Estimated by a model fitted to DFT

When W(110) on KBr(110) (rock salt structure) is calculated with ML-estimated r2SCAN+rVV10 (remark: this method failed a lab check: a work of adhesion's change between two substrates), the W_sep is 0.58 J/m2.

When Pm-3m YAg(110) on P21/m TaSe3(001) is calculated with ML-estimated r2SCAN+rVV10, the W_sep is 2.13 J/m2.

We ran ML-estimated r2SCAN+rVV10 on Pm-3m LaMg(110) on Pnma PrScO3(001) (remark: this method failed a lab check: work of separation) and found that its W_sep is 1.74 J/m2.

We ran ML-estimated r2SCAN+rVV10 on Pd3S (001) (Cmcm) deposited on CoPt (101) (P4/mmm) and found that its W_sep is 2.58 J/m2.

When barium magnesium fluoride (010) (Cmc2_1) deposited on osmium diphosphide (101) (Pnnm) is calculated with ML-estimated r2SCAN+rVV10, the W_sep is 0.36 J/m2.

We ran ML-estimated r2SCAN+rVV10 on P6/mmm CoSn(0001) on P312 SrGeTeO6(0001) (remark: this method failed a lab check: work of separation) and found that its W_sep is 0.63 J/m2.

When F-43m GaN(110) on Fm-3m CaF2(110) is calculated with ML-estimated r2SCAN+rVV10, the W_sep is 0.84 J/m2.

When chrome carbide (001) (Pnma) deposited on dicalcium aluminate (010) (Ima2) is calculated with ML-estimated r2SCAN+rVV10 (remark: this method failed a lab check: work of separation), the W_sep is 2.14 J/m2.

We ran ML-estimated r2SCAN+rVV10 on cobalt monoboride (001) (Pnma) deposited on cobalt (10-10) (P6_3/mmc) and found that its W_sep is 4.03 J/m2.

When lanthanum nitride (100) (Fm-3m) deposited on barium tritelluride (001) (P-42_1m) is calculated with ML-estimated r2SCAN+rVV10, the W_sep is 0.77 J/m2.

We ran ML-estimated r2SCAN+rVV10 on I-42d CuGaSe2(110) on R-3m RbTmS2(0001) and found that its W_sep is 0.23 J/m2.

When HgIn (11-20) (R-3m) deposited on chromium aluminum carbide (10-10) (P6_3/mmc) is calculated with ML-estimated r2SCAN+rVV10, the W_sep is 1.49 J/m2.